Learned estimates of DFT results (not calculations).

ML-r2SCAN+U predicts that Sr3La2Mn6Co2O20 (I4mm) has an estimated band gap of 0.00 eV.

ML-r²SCAN predicts that Fe3SiNiAgO8 (Pm) has an estimated band gap of 0.87 eV.

ML-r2SCAN+rVV10 with HSE06 band edges predicts that the As(01-12)/ML α-In2Se3 (tetrahedral In down) junction (remark: this method failed a lab check) has an electron barrier of 0.53 eV.

ML-r2SCAN+rVV10, quasi-harmonic to first order predicts that P13In2 (C2/m) has a mean linear thermal expansion at 300 K by r2SCAN of 9.1 10⁻⁶/K.